Machine-learning estimates, not calculations

| Compound | Theory | Remark | Work of separation (WoS) [J/m^2] |
|---|---|---|---|
| P63/mmc Lu(10-11) on Cmcm La3TaO7(001) | ML-estimated r2SCAN+rVV10 | this method failed a lab check: work of separation | 2.18 |
| orthorhombic CoGe2 (201) with a C15 MgCu2 (110) overlayer | ML-estimated r2SCAN+rVV10 | - | 2.6 |
| hexagonal Zn (0001) with an antiperovskite Ti3InN (111) overlayer | ML-estimated r2SCAN+rVV10 | - | 2.41 |
| Pnma Co2Si(100) on Pna21 ZnSiN2(010) | ML-estimated r2SCAN+rVV10 | this method failed a lab check: work of separation | 2.83 |
| P-62m Pd2Ge(10-10) on Fm-3m CdO(100) | ML-estimated r2SCAN+rVV10 | this method failed a lab check: work of separation | 1.76 |
| rhombohedral NaInS2 (10-14) with a cubic ZnSe (100) overlayer | ML-estimated r2SCAN+rVV10 | - | 0.73 |
| hexagonal ZrB2 (0001) with a fcc Cu (110) overlayer | ML-estimated r2SCAN+rVV10 | - | 3.82 |
| R-3m NaInSe2(01-12) on P63mc CdS(0001)A | ML-estimated r2SCAN+rVV10 | - | 1.27 |